## Mg4Nb2O9 [P-3c1], F on O's site
ML-r²SCAN with HSE06 band edges results
remark: further charges may be stable
(0/+1) level's depth below the conduction band minimum: 0.96 eV

## Ca₂EuO₈P₂ [R-3, No. 148]
ML-HSE results
estimated smallest direct band-gap energy E_g,dir: 3.53 eV

## Na2ThS3 [C2/m], at 300 K
ML-r²SCAN results
median heat-carrier MFP: 22.6 nm

## hexagonal VB₂ (10-11)/orthorhombic ThS₂ (001) stack
ML-r²SCAN+rVV10 results
interfacial dipole: 0.72 eV

## La₃Mg₂Ni₃Sc [Amm2, No. 38]
ML-r²SCAN results
reflectance at 633 nm: 58.3 %

## CuO₂Ti [R-3m, No. 166]
ML-HSE results
optical polarizability: 7.5 Å³ per formula unit

## Al3N2 [R-3m]
ML-r²SCAN+D4 results
cell volume per atom: 11.6 Å³ per atom

## wurtzite-derived Zn₂PN₃ (100) contacted by hexagonal Cr₂AlC (0001)
ML-r²SCAN+rVV10 with HSE06 band edges results
remark: this method failed a lab check
Φ_Bp: 2.45 eV

## La₂Rh₃Sb [P6₃/mmc, No. 194]
ML-r²SCAN results
lowest bare plasma energy over all polarisations: 2.29 eV

## Bi₂Te₅Zn₂ [P-3m1, No. 164]
ML-r²SCAN and r²SCAN+rVV10 results
ε_ionic: 41.9

## CdHgSeTe [R3m, No. 160]
ML-r²SCAN+rVV10 shifted to the HSE06 gap results
long-wavelength Δn: 0.086

## AlBF₆H₉NP₁₃ [P-1, No. 2]
ML-HSE results
estimated band gap including spin-orbit coupling: 2.02 eV